Estimates, from a fitted model

For each compound: ML-estimated unit-cell parameter a [Å]; ML-estimated Debye temperature Θ_D [kelvin]; ML-estimated highest phonon frequency [cm⁻¹]
Pr0.4Bi1.6Ru2O6.94 (space group No. 227), 10.57 400 681
Cr4Na17Pt (space group No. 160), 9.29 170 243
Lu(PRu)2 (space group No. 139), 3.892 350 474
Zn5Co5ClO13 (space group P63/mmc), 5.889 390 759
NaMgNiF6 (space group No. 227), 6.65 410 613
PrInRu2 (space group No. 225), 6.68 230 239
ZnP2Se4 (space group No. 227), 10.17 190 402
In0.36Fe0.64Sb (space group F-43m), 6.51 270 218
Er2InGe2 (space group No. 127), 7.41 230 229
Sr2EuTaO6 (space group No. 225), 7.69 390 792
Ba4HNb3O12 (space group No. 186), 6.045 370 1291
Hg0.95Cd0.05Cr2S4 (space group No. 227), 10.44 240 394
CeMo2Ge2Se (space group No. 123), 4.508 310 293
HgRh (space group No. 221), 3.119 220 175
Fe0.58Ti1.42O3 (space group No. 148), 6.70 580 699
DyGePt2 (space group No. 225), 6.054 250 219
Rb2Zn3SnAs4 (space group No. 164), 4.368 230 234
Nb0.02W0.98 (space group No. 229), 3.278 380 239
MgAl (space group No. 227), 6.90 410 306
Mn0.18Cd0.82Fe2S4 (space group No. 227), 9.85 270 380
Co1.66Mn0.34FeGe (space group No. 225), 6.054 410 288
Sr2CoS2Cl2 (space group I4/mmm), 4.491 270 365
KTa(SiO3)3 (space group No. 188), 6.87 480 1166
LiMnIrO4 (space group No. 95), 7.49 380 701
Rh0.06Cu0.94 (space group No. 194), 5.863 340 266
ZrCo0.9Pd0.1Sb (space group No. 216), 6.45 380 257
Ir3Pb2S2 (space group R-3m), 5.888 200 368
CuSc2S4 (space group Fd-3m), 10.64 340 371
Zn2CaV2O8 (space group No. 166), 7.70 410 908
BaTa2Nb2Te11 (space group No. 166), 7.37 160 235
Ba9Cl2O15Zn7 (space group No. 191), 7.43 290 694
LaAg6 (space group No. 125), 6.49 210 175